Machine-learning estimates, not calculations

scheelite-type SrZnF4 (112) with a monoclinic LuTaO4 (010) overlayer / ML-estimated r2SCAN+rVV10 / work of separation 1.52 J/m²
tetragonal TiH2 (112) with a FeSi-type PdGa (100) overlayer / ML-estimated r2SCAN+rVV10 / work of separation 2.03 J/m²
tetragonal CuGaTe2 (110) with a tetragonal Nb4O5 (100) overlayer / ML-estimated r2SCAN+rVV10 (remark: this method failed a lab check: work of separation) / work of separation 1.81 J/m²
cubic TlBr (110) with a tetragonal FePt (001) overlayer / ML-estimated r2SCAN+rVV10 (remark: this method failed a lab check: work of separation) / work of separation 1.24 J/m²
orthorhombic PtGe2 (110) with a cubic ScAs (100) overlayer / ML-estimated r2SCAN+rVV10 / work of separation 1 J/m²
orthorhombic perovskite YScO3 (110) with a rhombohedral CsICl2 (01-12) overlayer / ML-estimated r2SCAN+rVV10 / work of separation 0.46 J/m²
triclinic HfZrO4 (110) [baddeleyite (110)] with a trigonal BaSb2O6 (11-20) overlayer / ML-estimated r2SCAN+rVV10 / work of separation 1.37 J/m²
orthorhombic PdGe (011) with a CrB-type TaB (111) overlayer / ML-estimated r2SCAN+rVV10 / work of separation 2.97 J/m²